{"compound": "CaMo on amorphous HfO2", "method": "ML-r²SCAN", "remark": "a learned potential made the glass", "W_sep (unrelaxed) [J/m2]": 2.78}
{"compound": "crystalline Hf3TiN4 in contact with HfO2", "method": "ML-r²SCAN", "remark": "a learned potential made the glass", "W_sep (unrelaxed) [J/m2]": 2.58}
{"compound": "Hf3Ni in contact with Al2O3, interfacial oxygen 7 nm⁻²", "method": "ML-r²SCAN", "remark": "a learned potential made the glass", "W_sep (unrelaxed) [J/m2]": 2.94}
{"compound": "crystalline MoRe on amorphous ZrO2 with 2 O/nm² between them", "method": "ML-r²SCAN", "remark": "a learned potential made the glass", "W_sep (unrelaxed) [J/m2]": 2.99}
{"compound": "PbTc on amorphous Al2O3", "method": "ML-r²SCAN", "remark": "a learned potential made the glass", "W_sep (unrelaxed) [J/m2]": 0.25}
{"compound": "Lu3Al in contact with ZrO2", "method": "ML-r²SCAN", "remark": "a learned potential made the glass", "W_sep (unrelaxed) [J/m2]": 4.62}
{"compound": "crystalline Ta3AlN4 on amorphous HfSiO4", "method": "ML-r²SCAN", "remark": "a learned potential made the glass", "W_sep (unrelaxed) [J/m2]": 1.42}
{"compound": "largely disordered MgRu on amorphous ZrO2", "method": "ML-r²SCAN", "remark": "a learned potential made the glass", "W_sep (unrelaxed) [J/m2]": 3.68}
{"compound": "VCu in contact with ZrO2", "method": "ML-r²SCAN", "remark": "a learned potential made the glass", "W_sep (unrelaxed) [J/m2]": 2.21}
{"compound": "crystalline CuMo in contact with Al2O3", "method": "ML-r²SCAN", "remark": "a learned potential made the glass", "W_sep (unrelaxed) [J/m2]": 1.92}
{"compound": "crystalline Ni3W in contact with HfSiO4", "method": "ML-r²SCAN", "remark": "a learned potential made the glass", "W_sep (unrelaxed) [J/m2]": 1.47}
{"compound": "Ir3Au in contact with Al2O3", "method": "ML-r²SCAN", "remark": "a learned potential made the glass", "W_sep (unrelaxed) [J/m2]": 0.90}